Surrogate-model predictions

Calculations on v_Si-mediated Cl_Si diffusion in SiC (F4̄3m) (3C, q=+2) with ML-predicted hybrid DFT (HSE06) yield a migration barrier of 6.01 eV.